Estimates, from a fitted model

# ML-estimated rigidity modulus [GPa]; ML-estimated formation enthalpy [eV per atom]
Cu0.1Ti0.9B1.97: 210 -1.0
TaNbFe2O8: 79 -2.5
TiH4: 34 -0.17
HfZr3Si4: 100 -1.0
BaCaAg2As2: 33 -0.8
Si9Ni2Ge3Te12S2: 16 -0.24
MgPt2: 64 -0.60
Mg3Sb0.8955V0.0995Bi0.995Te0.01: 16 -0.40
Al3Sn: 24 0.00
P63/mmc Zn0.4Cu0.6: 42 -0.11
Hg4Pd3: 32 -0.26
HfN0.0935C0.8415: 190 -1.2
Zr0.97Ti0.03N0.935: 160 -1.9
P42/mnm Zr1.4Ni2Sn1.6: 68 -0.63
NdNi2B2N: 80 -0.74
Ta4AlTi3: 57 -0.14
Ti3GaCN: 130 -1.2
IBr3: 5.3 -0.16
Mg3Al2Ge3O12: 90 -2.7
TiB1.96O0.01: 260 -1.1
Fm-3m Eu0.92Sr0.08O0.96: 55 -3.1
CeAl2Au2: 38 -0.71
La2CuIn2O7: 58 -2.5
B2SiO4: 50 -2.6
CdSnSe2: 18 -0.50
P42/mnm TaPO4: 55 -2.8
Ga2Fe3Ge3O12: 73 -1.9
Sr5Cs3Cd6F25: 23 -3.2
Pr4FeSe2O5: 46 -3.0
Tb3B2: 33 -0.36
YbZrC2: 90 -0.69
Na4As3: 14 -0.50